# Machine-learning estimates for materials that may not exist (not first-principles results)

Task: estimate the ML-r2SCAN+rVV10 result for Sr$_2$OS (P6$_3$/mmc, #194).
Answer: predicted band gap volume deformation potential 0.62 eV

Task: estimate the ML-r²SCAN result for MgZnIn$_2$F$_6$ (Fm-3m, #225).
Answer: predicted band gap volume deformation potential 1.29 eV

Task: estimate the ML-r²SCAN result for MgSe$_2$O$_5$ (C2/c, #15).
Answer: predicted band gap volume deformation potential 0.07 eV

Task: estimate the ML-r2SCAN+rVV10 result for AgCuMgSiS$_4$ (I-4, #82).
Answer: predicted band gap volume deformation potential -4.69 eV

Q: What does ML-r2SCAN+U give for K$_4$W$_2$OCl$_{10}$ (P2$_1$/c, #14)?
A: The predicted band gap volume deformation potential is 0.64 eV.

Task: estimate the ML-r2SCAN+U result for MgZnCo$_4$O$_8$ (R3m, #160).
Answer: predicted band gap volume deformation potential -0.57 eV

Q: What does ML-r2SCAN+U give for ZnMnPbF6 (P-31c)?
A: The predicted band gap volume deformation potential is 1.71 eV.

Q: What does ML-r²SCAN give for LaScWO$_6$ (P-31c, #163)?
A: The predicted band gap volume deformation potential is -1.05 eV.

Task: estimate the ML-r2SCAN+U result for Ni$_3$GeO$_6$ (R3, #146).
Answer: predicted band gap volume deformation potential -0.93 eV

Q: What does ML-r2SCAN+rVV10 give for Ca$_3$Si$_2$As$_4$ (P1, #1)?
A: The predicted band gap volume deformation potential is 2.30 eV.

Q: What does ML-r2SCAN+U give for FeAs3(PO4)6 (R3)?
A: The predicted band gap volume deformation potential is -1.58 eV.

Q: What does ML-r2SCAN+U give for Mg$_2$CrMn$_3$O$_8$ (R-3, #148)?
A: The predicted band gap volume deformation potential is 0.09 eV.

Q: What does ML-r²SCAN give for KLi(NH$_2$)$_2$ (Pnma, #62)?
A: The predicted band gap volume deformation potential is -3.77 eV.

Q: What does ML-r2SCAN+rVV10 give for C10H5ClO3 (P-1)?
A: The predicted band gap volume deformation potential is 1.54 eV.

Task: estimate the ML-r²SCAN result for GeNa$_6$O$_4$ (Pnna, #52).
Answer: predicted band gap volume deformation potential -2.69 eV

Task: estimate the ML-r²SCAN result for BaMgPF (P4/nmm, #129).
Answer: predicted band gap volume deformation potential 0.56 eV

Q: What does ML-r²SCAN give for AcTeRhF4 (P2/c)?
A: The predicted band gap volume deformation potential is -0.49 eV.

Task: estimate the ML-r2SCAN+rVV10 result for C$_{18}$H$_{16}$N$_2$O$_2$S$_2$ (P-1, #2).
Answer: predicted band gap volume deformation potential 1.33 eV

Task: estimate the ML-r2SCAN+rVV10 result for K$_2$HgF$_4$ (I4/mmm, #139).
Answer: predicted band gap volume deformation potential 1.28 eV

Q: What does ML-r2SCAN+rVV10 give for RbInAl2I8 (Cmm2)?
A: The predicted band gap volume deformation potential is 2.30 eV.

Q: What does ML-r2SCAN+U give for Al6V5Bi4O22 (Fdd2)?
A: The predicted band gap volume deformation potential is 1.12 eV.

Q: What does ML-r²SCAN give for Rb$_2$PdF$_4$ (I4/mmm, #139)?
A: The predicted band gap volume deformation potential is 0.17 eV.

Q: What does ML-r2SCAN+U give for Ra2SrF6 (P-1)?
A: The predicted band gap volume deformation potential is -3.82 eV.

Task: estimate the ML-r²SCAN result for Sc4CuNiS8 (Pnnm).
Answer: predicted band gap volume deformation potential 1.77 eV